Estimated by a model fitted to DFT

crystal, system, functional, result
silicon, complex of a Cr interstitial and a vanadium interstitial, estimated HSE06, "complex binding energy (Cr(i)^• + vanadium(i)^• ⇌ (Cr(i)-vanadium(i))^••, energy released on pairing) 0.33 eV"
aluminum nitride, complex of a Si-for-Al substitution and a Co interstitial, ML-HSE06, "complex binding energy (Si(Al)^• + Co(i)^× ⇌ (Si(Al)-Co(i))^•, energy released on pairing) 0.21 eV"